Estimates from a network trained on simulations for possibly hypothetical materials:

[ML-DFT-r2SCAN] amorphous Si45Fe39P16 oxide (remark: a learned potential made the glass): static relative permittivity = 6.1
[ML-DFT-r2SCAN] a-IGTO (Sn:In:Ga = 60:30:10) (remark: a learned potential made the glass): static relative permittivity = 15
[ML-DFT-r2SCAN] amorphous silicon phosphorus aluminum oxide (Si0.42P0.35Al0.23O2.06) (remark: a learned potential made the glass): static relative permittivity = 4.3
[ML-DFT-r2SCAN] amorphous tin lutetium indium oxide (Sn0.63Lu0.32In0.05O1.815) (remark: a learned potential made the glass): static relative permittivity = 15